formula & functional & remark & result \\
\hline
LaScO3/La0.5Bi0.5LuO3 on KTaO3(001) & an ML model of a dielectric-dependent hybrid + spin-orbit coupling & this method failed a lab check & E_v(LaScO₃) - E_v(La₀.₅Bi₀.₅LuO₃) -1.04 eV \\
β-(AlₓGa₁₋ₓ)₂O₃ (x = 0.375)–β-Al₁.₂₅In₀.₂₅Ga₀.₅O₃ heterointerface grown on β-In₀.₂₅Ga₁.₇₅O₃(010) & an ML model of a dielectric-dependent hybrid + spin-orbit coupling & this method failed a lab check & E_v(β-Al₀.₇₅Ga₁.₂₅O₃) - E_v(β-Al₁.₂₅In₀.₂₅Ga₀.₅O₃) 0.17 eV \\
β-In0.5Ga1.5O3/β-Al1.25Ga0.75O3 on β-Al0.5In0.5GaO3(010) & an ML model of a dielectric-dependent hybrid + spin-orbit coupling & this method failed a lab check & E_v(β-In₀.₅Ga₁.₅O₃) - E_v(β-Al₁.₂₅Ga₀.₇₅O₃) 0.07 eV \\
SrZr0.5Sn0.5O3/CaZrO3 on NdGaO3(001) & an ML model of a dielectric-dependent hybrid + spin-orbit coupling & this method failed a lab check & E_v(SrZr₀.₅Sn₀.₅O₃) - E_v(CaZrO₃) -0.30 eV \\
KSbO₃–BaₓCa₁₋ₓZrO₃ (x = 0.5) heterointerface grown on K₀.₅Na₀.₅Ta₀.₇₅Nb₀.₂₅O₃(001) & an ML model of a dielectric-dependent hybrid + spin-orbit coupling & this method failed a lab check & E_v(KSbO₃) - E_v(Ba₀.₅Ca₀.₅ZrO₃) -0.15 eV \\
β-(AlₓGa₁₋ₓ)₂O₃ (x = 0.375)–β-AlₓIn₁₋ₓGaO₃ (x = 0.75) heterointerface grown on β-Al₀.₂₅Ga₁.₇₅O₃(−201) & an ML model of a dielectric-dependent hybrid + spin-orbit coupling & this method failed a lab check & E_v(β-Al₀.₇₅Ga₁.₂₅O₃) - E_v(β-Al₀.₇₅In₀.₂₅GaO₃) -0.18 eV \\
SrₓPb₁₋ₓZrO₃ (x = 0.5)–LaAlₓIn₁₋ₓO₃ (x = 0.5) heterointerface grown on KNbO₃(001) & an ML model of a dielectric-dependent hybrid + spin-orbit coupling & this method failed a lab check & E_v(Sr₀.₅Pb₀.₅ZrO₃) - E_v(LaAl₀.₅In₀.₅O₃) 0.96 eV \\
NaNbO₃–KₓAg₁₋ₓTaO₃ (x = 0.5) heterointerface grown on AgTaO₃(001) & an ML model of a dielectric-dependent hybrid + spin-orbit coupling & this method failed a lab check & E_v(NaNbO₃) - E_v(K₀.₅Ag₀.₅TaO₃) -0.26 eV \\
KₓNa₁₋ₓSbO₃ (x = 0.5)–CaHfO₃ heterointerface grown on LSAT(001) & an ML model of a dielectric-dependent hybrid + spin-orbit coupling & this method failed a lab check & E_v(K₀.₅Na₀.₅SbO₃) - E_v(CaHfO₃) -0.54 eV \\
Ba₀.₅Sr₀.₅Sn₀.₂₅Ti₀.₇₅O₃–KNbO₃ heterointerface grown on KNbO₃(001) & an ML model of a dielectric-dependent hybrid + spin-orbit coupling & this method failed a lab check & E_v(Ba₀.₅Sr₀.₅Sn₀.₂₅Ti₀.₇₅O₃) - E_v(KNbO₃) -0.04 eV \\
K0.5Ag0.5NbO3/CaTiO3 on SrTiO3(001) & an ML model of a dielectric-dependent hybrid + spin-orbit coupling & this method failed a lab check & E_v(K₀.₅Ag₀.₅NbO₃) - E_v(CaTiO₃) 0.51 eV \\
NaSbO₃–BiGaO₃ heterointerface grown on PrScO₃(001) & an ML model of a dielectric-dependent hybrid + spin-orbit coupling & this method failed a lab check & E_v(NaSbO₃) - E_v(BiGaO₃) -1.35 eV \\